## TaSe2/ML BiOI contact
ML-r2SCAN+rVV10 results
rigid work of separation: 0.24 J/m²

## RhTe2/ML h-BN contact
ML-r2SCAN+rVV10 results
rigid work of separation: 0.25 J/m²

## Cu(111)/ML MoSe2 contact
ML-r2SCAN+rVV10 results
rigid work of separation: 0.91 J/m²

## Mg(0001)/ML HfS2 contact
ML-r2SCAN+rVV10 results
rigid work of separation: 0.72 J/m²

## Zr(10-10)/ML BiOI contact
ML-r2SCAN+rVV10 results
rigid work of separation: 1.19 J/m²

## monolayer WSSe (S side down) on Sn(100)
ML-r2SCAN+rVV10 results
rigid work of separation: 0.39 J/m²

## ZrC(100)/ML MoSi2N4 contact
ML-r2SCAN+rVV10 results
rigid work of separation: 0.39 J/m²

## Nb(110)/ML TiS3 contact
ML-r2SCAN+rVV10 results
rigid work of separation: 6.30 J/m²

## VTe2/ML GeS contact
ML-r2SCAN+rVV10 results
rigid work of separation: 0.32 J/m²

## Mg(0001)/ML ZrS3 contact
ML-r2SCAN+rVV10 results
rigid work of separation: 2.63 J/m²

## Ag(111)/ML WSSe (S side down) contact
ML-r2SCAN+rVV10 results
rigid work of separation: 0.65 J/m²

## monolayer WSi2N4 on ZrSiSe
ML-r2SCAN+rVV10 results
rigid work of separation: 0.31 J/m²

## monolayer phosphorene on NiAl(110)
ML-r2SCAN+rVV10 results
rigid work of separation: 1.47 J/m²

## Pb(111)/ML MoTe2 contact
ML-r2SCAN+rVV10 results
rigid work of separation: 0.43 J/m²

## HfTe2/ML BiOI contact
ML-r2SCAN+rVV10 results
rigid work of separation: 0.21 J/m²

## monolayer BiOI on Zn(10-10)
ML-r2SCAN+rVV10 results
rigid work of separation: 0.30 J/m²

## VTe2/ML GaSe contact
ML-r2SCAN+rVV10 results
rigid work of separation: 0.25 J/m²

## Pd(100)/ML arsenene contact
ML-r2SCAN+rVV10 results
rigid work of separation: 2.19 J/m²

## monolayer SnSe on Ta2Se
ML-r2SCAN+rVV10 results
rigid work of separation: 0.38 J/m²

## monolayer Sb2Te3 on Rh(100)
ML-r2SCAN+rVV10 results
rigid work of separation: 3.07 J/m²

## Cu(111)/ML GaS contact
ML-r2SCAN+rVV10 results
rigid work of separation: 0.61 J/m²

## Ru(10-10)/ML HfS2 contact
ML-r2SCAN+rVV10 results
rigid work of separation: 2.10 J/m²

## TaN(100)/ML TiS3 contact
ML-r2SCAN+rVV10 results
rigid work of separation: 3.84 J/m²

## 1T-TaSe2/ML PtTe2 contact
ML-r2SCAN+rVV10 results
rigid work of separation: 0.31 J/m²

## monolayer HfSe2 on PtTe
ML-r2SCAN+rVV10 results
rigid work of separation: 0.29 J/m²

## monolayer WSSe (Se side down) on Mo(111)
ML-r2SCAN+rVV10 results
rigid work of separation: 1.18 J/m²

## Pt(100)/ML SnSe2 contact
ML-r2SCAN+rVV10 results
rigid work of separation: 3.19 J/m²

## monolayer GaSe on NbS2
ML-r2SCAN+rVV10 results
rigid work of separation: 0.27 J/m²

## Hf(0001)/ML MoSSe (Se side down) contact
ML-r2SCAN+rVV10 results
rigid work of separation: 2.12 J/m²

## Zn(10-10)/ML MoSe2 contact
ML-r2SCAN+rVV10 results
rigid work of separation: 0.43 J/m²

## NiAl(110)/ML WSi2N4 contact
ML-r2SCAN+rVV10 results
rigid work of separation: 0.34 J/m²

## monolayer α-In2Se3 (octahedral In down) on CoSi2(111)
ML-r2SCAN+rVV10 results
rigid work of separation: 1.21 J/m²